Machine-learning estimates, not calculations

Within ML-r2SCAN+rVV10, hexagonal Co (10-10) on top of cubic TiPtSn (110) (remark: this method failed a lab check: work of separation) is found to have a work of separation W$_{sep}$ of 3.39 J/m². I4/m Ta4N5(001) on P4/mcc NbTe4(100) was studied in ML-r2SCAN+rVV10, where its work of separation W$_{sep}$ equals 1.25 J/m². Within ML-r2SCAN+rVV10, Fm-3m LiF(100) on I-42d CuGaSe2(110) is found to have a work of separation W$_{sep}$ of 0.2 J/m². L12 ScRh$_3$ (111) on top of tetragonal CuAl$_2$ (110) was studied in ML-r2SCAN+rVV10, where its work of separation W$_{sep}$ equals 4.42 J/m². Within ML-r2SCAN+rVV10, I4/mmm SrGa4(103) on I41/amd ZrSiO4(100) (remark: this method failed a lab check: work of separation) is found to have a work of separation W$_{sep}$ of 0.74 J/m². Im-3m W(100) on Pm-3m TmTl(111) was studied in ML-r2SCAN+rVV10, where its work of separation W$_{sep}$ equals 3.21 J/m². orthorhombic ScGe$_2$ (010) on top of monoclinic Ni$_3$Sn$_4$ (001) was studied in ML-r2SCAN+rVV10, where its work of separation W$_{sep}$ equals 2.06 J/m². Within ML-r2SCAN+rVV10, fcc Pt (110) on top of orthorhombic CoGe$_2$ (110) is found to have a work of separation W$_{sep}$ of 4.24 J/m². Within ML-r2SCAN+rVV10, fcc Cu (100) on top of trirutile Bi$_2$MgO$_6$ (100) (remark: this method failed a lab check: work of separation) is found to have a work of separation W$_{sep}$ of 3.05 J/m². Within ML-r2SCAN+rVV10, R-3c LaAlO3(11-20) on Ama2 Sr2SnS4(100) is found to have a work of separation W$_{sep}$ of 0.57 J/m². the Sr (111)–LaOBr (001) interface was studied in ML-r2SCAN+rVV10 (remark: this method failed a lab check: a work of adhesion's change between two substrates), where its work of separation W$_{sep}$ equals 0.4 J/m². P63mc InN(11-20) on Fm-3m HgF2(110) was studied in ML-r2SCAN+rVV10, where its work of separation W$_{sep}$ equals 1.88 J/m². the Os (0001)–MgTiO$_3$ (0001) interface was studied in ML-r2SCAN+rVV10 (remark: this method failed a lab check: a work of adhesion's change between two substrates), where its work of separation W$_{sep}$ equals 0.91 J/m². Within ML-r2SCAN+rVV10, hexagonal Hf (10-10) on top of tetragonal MgH$_2$ (110) (remark: this method failed a lab check: work of separation) is found to have a work of separation W$_{sep}$ of 2.42 J/m². the Ag (001)–LiTaO$_3$ (11−20) interface was studied in ML-r2SCAN+rVV10 (remark: this method failed a lab check: a work of adhesion's change between two substrates), where its work of separation W$_{sep}$ equals 0.77 J/m². Within ML-r2SCAN+rVV10, cubic Si (100) on top of ε-GaSe (0001) is found to have a work of separation W$_{sep}$ of 0.3 J/m². cubic YZn (110) on top of α-AlAsO$_4$ (10-12) was studied in ML-r2SCAN+rVV10 (remark: this method failed a lab check: work of separation), where its work of separation W$_{sep}$ equals 3.28 J/m². Within ML-r2SCAN+rVV10, orthorhombic ZrSi (111) on top of fcc Al (111) is found to have a work of separation W$_{sep}$ of 2.13 J/m². Within ML-r2SCAN+rVV10, cubic ZrMo$_2$ (100) on top of fcc Pd (110) is found to have a work of separation W$_{sep}$ of 5.38 J/m². Within ML-r2SCAN+rVV10, cubic Co$_2$MnSi (111) on top of rock-salt PaN (111) is found to have a work of separation W$_{sep}$ of 4.73 J/m². Within ML-r2SCAN+rVV10, rock-salt ThSe (100) on top of pyrite-type PdAs$_2$ (110) is found to have a work of separation W$_{sep}$ of 2 J/m². cubic MgPd (110) on top of cubic ZnS (110) was studied in ML-r2SCAN+rVV10 (remark: this method failed a lab check: work of separation), where its work of separation W$_{sep}$ equals 1.15 J/m². hexagonal Zr$_5$Al$_3$C (10-10) on top of perovskite CaSnO$_3$ (100) was studied in ML-r2SCAN+rVV10 (remark: this method failed a lab check: work of separation), where its work of separation W$_{sep}$ equals 3.75 J/m². tetragonal TaO$_2$ (101) on top of orthorhombic Cu$_2$GeTe$_3$ (121) was studied in ML-r2SCAN+rVV10, where its work of separation W$_{sep}$ equals 1.32 J/m².